Rough figures, taken from calculations and perturbed at random

approximate HSE06 run on h-BN in P63/mmc, single O atom replacing N paired with a single B vacancy at nearest-neighbour distance (remark: v_B(-3) may not be converged; v_B can rearrange into a lower defect) finished: binding energy (positive if they attract) (O_N(+1) + v_B(-3) → O_N–v_B(-2)) = 5.49 eV
approximate HSE06 run on wurtzite GaN, Ca occupying one Ga site directly beside a vacant Ga site (remark: the host may rearrange around Ca_Ga–v_Ga(0); Ca_Ga–v_Ga can rearrange into a lower defect) finished: binding energy, neutral complex from neutral partners = 1.38 eV
approximate HSE06 run on InGaZnO4 in P2/m, Li on Zn's site next to Li on Zn's site, an ordered alloy (remark: the host may rearrange around Li_Zn–Li_Zn(0)) finished: neutral binding energy = 0.39 eV
approximate HSE06 run on 2H-MoS2 in P63/mmc, C_S substitutional defect directly beside Se at a site normally held by S finished: pair binding energy at total charge 0 = 0.57 eV
approximate HSE06 run on monoclinic HfO2 in P21/c, vacant O site beside substitutional W on the Hf sublattice finished: energy lowering upon pairing, W_Hf(0) + v_O(+2) → W_Hf–v_O(+2) = 0.51 eV
approximate HSE06 run on β-Si3N4, B on the Si sublattice next to substitutional Ge on the Si site finished: binding energy (positive if they attract) (between neutral defects) = -0.27 eV
approximate HSE06 run on β-Ga2O3 in C2/m, S atom occupying an O site paired with Zr replacing a Ga atom finished: energy lowering upon pairing, S_O(0) + Zr_Ga(+1) → S_O–Zr_Ga(+1) = -0.83 eV
approximate HSE06 run on zinc-blende CdTe, Na_Cd-Na_Cd pair finished: pair binding energy at total charge -2 = -0.56 eV
approximate HSE06 run on α-quartz SiO2, first-neighbour pair formed by a vacancy left by a missing Si atom and C on the Si sublattice (remark: C_Si–v_Si(-4) may not be converged; C_Si–v_Si can rearrange into a lower defect; v_Si(-4) may not be converged) finished: stabilization energy of the pair in C_Si(0) + v_Si(-4) → C_Si–v_Si(-4) = 0.67 eV
approximate HSE06 run on 4H-SiC, Ga substituting for Si as a nearest neighbour of Be on the Si sublattice finished: binding energy for E_F pinned at the conduction band's bottom = -1.28 eV
approximate HSE06 run on α-Al2O3, F substituting for O paired with an O vacancy (remark: F_O–v_O(-2) has rearranged away from the named sites) finished: Fermi-level-dependent binding energy at the conduction band's bottom = 0.81 eV
approximate HSE06 run on silicon, Zn-on-Si substitution with one Sb atom in place of a host Si atom as its nearest neighbour finished: binding energy with the Fermi level at the valence band's top = 0.64 eV